Surrogate-model predictions

Calculations on C on the N sublattice and Ni on the Al sublattice side by side in wurtzite AlN with ML-HSE06 yield a charge-conserving binding energy for C_N(0) + Ni_Al(-1) → C_N–Ni_Al(-1) of 0.79 eV.